Estimates for ideal, clean interfaces

Calculations on barium tungstate (101) on top of K2PtS2(001) with estimated r²SCAN+rVV10 yield a W_sep of 0.7 J/m^2. Calculations on yttrium hexaboride (111) on top of chromium aluminum carbide (0001) with estimated r²SCAN+rVV10 yield a W_sep of 4.7 J/m^2. With estimated r²SCAN+rVV10, we obtain for K(110) on HfSi2(111) (C49 structure) (remark: this method has passed no lab check, and failed one on pairs that react) a W_sep of 1.1 J/m^2. Calculations on niobium phosphide (001) on top of CaIn2P2(0001) with estimated r²SCAN+rVV10 (remark: this method failed a lab check: work of separation) yield a W_sep of 2.7 J/m^2. Calculations on LaPt2(100) on top of zinc gallium selenide (100) with estimated r²SCAN+rVV10 (remark: this method failed a lab check: work of separation) yield a W_sep of 1.7 J/m^2. With estimated r²SCAN+rVV10, we obtain for the sodium(110)/strontium orthotitanate (001) interface (remark: this method failed a lab check: a work of adhesion's change between two substrates) a W_sep of 0.5 J/m^2. With estimated r²SCAN+rVV10, we obtain for I4/mcm Ta2Ni(211) on Fm-3m Rh2P(111) a W_sep of 4.6 J/m^2. Calculations on germanium(111) on top of potassium hexachloroplatinate (100) with estimated r²SCAN+rVV10 yield a W_sep of 0.3 J/m^2.